Rough figures, taken from calculations and perturbed at random

We ran approximate HSE06 on C in place of one O atom in monoclinic HfO2 (space group P21/c) and found that its ε(+3/+1) referenced to the valence band edge is 2.65 eV.

When In on the Cd sublattice adjacent to In on the Cd sublattice in zinc-blende CdTe (space group F-43m) is calculated with approximate HSE06, the pair binding energy for a Fermi level at the valence band's top is -0.53 eV.

We ran approximate HSE06 on interstitial H in the first coordination shell of one H atom in an interstitial position in 4H-SiC (space group P63mc) and found that its energy gain upon H_i(-1) + H_i(+1) → H_i–H_i(0) is 1.61 eV.

We ran approximate HSE06 on a complex of substitutional C on the Si sublattice and a vacancy on the N site in β-Si3N4 (remark: C_Si–v_N(-3) can rearrange into a lower defect; C_Si–v_N can rearrange into a lower defect) and found that its energy lowering upon pairing, C_Si(-2) + v_N(-1) → C_Si–v_N(-3) is 1.67 eV.

We ran approximate HSE06 on the Zr monovacancy adjacent to the Ta_Hf substitutional defect in Hf0.5Zr0.5O2 in hafnia's polar orthorhombic form, with Hf and Zr in alternate (001) planes (remark: Ta_Hf–v_Zr can rearrange into a lower defect) and found that its -3/-4 level relative to the VBM is 5.55 eV.

When Mg replacing a Zn atom paired with a F interstitial in InGaZnO4 (space group P2/m) (an ordered alloy) is calculated with approximate HSE06 (remark: Mg_Zn–F_i can rearrange into a lower defect), the transition level above valence band (0/-1) is 0.35 eV.

When S on O's site in α-quartz SiO2 is calculated with approximate HSE06 (remark: at or just beyond a band edge in HSE06), the ε(0/-1) referenced to the valence band edge is 7.91 eV.

We ran approximate r2SCAN on interstitial S diffusion in ZrSiO4 (space group I41/amd) (zircon-type, charge -2) (remark: In r2SCAN a form with the displaced host atom further from the guest, or the host further rearranged, lies up to 0.7 eV below the lowest compact form) and found that its migration barrier (along [0 0 1]) is 0.09 eV.

When O vacancy in cubic Sc2O3 (space group Ia-3) is calculated with approximate HSE06 (remark: at or just beyond a band edge in HSE06), the E(-1/-2) − E_VBM is 6.03 eV.

We ran approximate HSE06 on the In_Ga-Li_Ga pair in β-Ga2O3 and found that its energy of the 0/-1 transition below the conduction band bottom is 3.26 eV.

When Hf on Al's site next to a vacancy of Al in wurtzite AlN is calculated with approximate HSE06 (remark: v_Al can rearrange into a lower defect), the energy released by the reaction Hf_Al(+1) + v_Al(0) → Hf_Al–v_Al(+1) is 0.3 eV.

We ran approximate HSE06 on the nearest-neighbour pair of an empty B lattice site and Mg on the B sublattice in h-BN (remark: Mg_B–v_B(0) can rearrange into a lower defect; Mg_B–v_B(0) has rearranged away from the named sites; Mg_B–v_B(-1) has rearranged away from the named sites; Mg_B–v_B can rearrange into a lower defect) and found that its position of the 0/-1 level above the VBM is 1.61 eV.

We ran approximate r2SCAN on Al_Au + V_Au complex in Au (fcc) and found that its rate-limiting migration barrier (in all three dimensions) is 0.66 eV.

When a vacancy left by a missing O atom with a vacant O site as its nearest neighbour in rock-salt MgO is calculated with approximate HSE06, the transition level above valence band (+4/+3) is 1.35 eV.

We ran approximate HSE06 on a nearest-neighbor pair of interstitial H and F replacing an O atom in wurtzite ZnO (space group P63mc) (remark: F_O–H_i(+2) is lower with its parts further apart) and found that its complex binding energy, F_O(+1) + H_i(+1) → F_O–H_i(+2) is -0.43 eV.

When the nearest-neighbour pair of Sn occupying one Si site and S at a site normally held by Si in diamond cubic Si (space group Fd-3m) is calculated with approximate HSE06, the neutral complex dissociation energy is -0.05 eV.

We ran approximate HSE06 on Ca on Zr's site next to Nb on Zr's site in monoclinic ZrO2 (remark: the host may rearrange around Ca_Zr(0)) and found that its neutral complex dissociation energy is 2.35 eV.

We ran approximate HSE06 on an extra H atom between lattice sites with La occupying one Hf site as its nearest neighbour in hafnon, HfSiO4 and found that its binding energy with the Fermi level at mid-gap is 0.39 eV.

When a complex of F replacing an O atom and Ga substituting for Al in θ-Al2O3 is calculated with approximate HSE06, the defect-pair binding energy for F_O(-1) + Ga_Al(0) → F_O–Ga_Al(-1) is 1.42 eV.

When a Si_La substitution beside Ge at a La site in hexagonal La2O3 is calculated with approximate HSE06, the transition level above valence band (0/-2) is 4.17 eV.

When migration of interstitial S in YF3 (space group Pnma) (orthorhombic, charge +2) is calculated with approximate HSE06, the migration barrier (along [0 1 0]) is 1.31 eV.

When As substituting for N paired with Mg substituting for Ga in wurtzite GaN is calculated with approximate HSE06 (remark: As_N–Mg_Ga can rearrange into a lower defect), the binding energy (positive if they attract) (Fermi level at mid-gap) is 0.14 eV.

When Mg on interstitial sites in the +2 charge state in Y3Al5O12 (garnet) is calculated with approximate r2SCAN, the migration enthalpy (in all three dimensions) is 0.85 eV.

When a vacancy on the calcium site next to a V_F vacancy in fluorite CaF2 is calculated with approximate HSE06 (remark: the host may rearrange around v_Ca–v_F(+2); a lower state of v_Ca–v_F(+2) may be missing; the host may rearrange around v_Ca(+1); a lower state of v_Ca(+1) may be missing), the pair binding energy at total charge +2 is -0.33 eV.